Neural-network predictions (not simulated directly).

| crystal | symmetry | system | theory | remark | result |
|---|---|---|---|---|---|
| Zr-Pt-Fe compound Zr4PtFe | #97 | (3 1 2) slab | ML-r²SCAN | - | γ_surf 1.81 J/m^2 |
| AlP0.1875Sb0.8125/In0.25Al0.75As0.1875Sb0.8125, strained to InAs0.75P0.25 (110) | - | - | ML-HSE06+SOC | this method failed a lab check | Ec(second layer) - Ec(first layer) 0.06 eV |
| Ba10(PO4)6Se | #147 | for T = 300 K | ML-r²SCAN | - | phonon thermal conductivity of the isotopically pure crystal 0.74 W/(m K) |
| Hg0.375Cd0.625S0.5625Te0.4375/Hg0.4375Mg0.5625S0.1875Se0.8125 on InP(110) | - | - | ML-HSE06+SOC | this method failed a lab check | Ev(first layer) - Ev(second layer) 0.77 eV |